# Learned estimates of DFT results for real and hypothetical materials (not calculations)

ML-r2SCAN+rVV10 with HSE06 band edges run on K(110)/BaWO4(001) finished: n-type Schottky barrier height = 0.62 eV